formula  space group  case  functional  migration energy barrier [eV]
Ca4 O6 Ru1  R3̄c, No. 167  calcium diffusion via vacancies, path: the easiest  ML-r²SCAN on a learned potential's paths  1.24
Zn2SiGeAs4  P-1  Zn migration by the vacancy mechanism, charge: 2, path: the easiest  ML-r²SCAN on a learned potential's paths  1.36
AgHgOI  Pmma  Ag migration by the vacancy mechanism, charge: 1, path: the easiest  ML-r²SCAN+rVV10 on a learned potential's paths  0.17
In1 Nb1 O4  C2/m, No. 12  oxygen diffusion via vacancies, ion charge: -2, path: the easiest  ML-r²SCAN on a learned potential's paths  0.67
Ca1 Fe4 O7  C2/c, No. 15  interstitial calcium diffusion, ion charge: 2, path: the easiest  ML-HSE06 on a learned potential's paths  0.70
K1 N1 O1 Ti1  Pca2₁, No. 29  oxygen diffusion via vacancies, ion charge: -2, path: the easiest  ML-r²SCAN on a learned potential's paths  0.99
B2 Ca1 Co2 O6  P6₃/mmc, No. 194  oxygen diffusion via vacancies, ion charge: 2, path: the easiest  ML-r²SCAN+U on a learned potential's paths  0.77
YSc2B3Ru2Pt4  P6222  Pt migration by the vacancy mechanism, path: the easiest  ML-r²SCAN on a learned potential's paths  2.31
SrIn2Ge2  P-3m1  In migration by the interstitial mechanism, path: the easiest  ML-r²SCAN on a learned potential's paths  0.48
Co1 F6 Mn1  P1̄, No. 2  fluorine diffusion via vacancies, ion charge: -1, path: the easiest  ML-HSE06 on a learned potential's paths  0.55
As8 Si1 Ti7  Fm3̄m, No. 225  arsenic diffusion via vacancies, path: the easiest  ML-r²SCAN on a learned potential's paths  1.81
Al1 C1 V2  P6₃/mmc, No. 194  aluminum diffusion via vacancies, path: the easiest  ML-r²SCAN on a learned potential's paths  0.77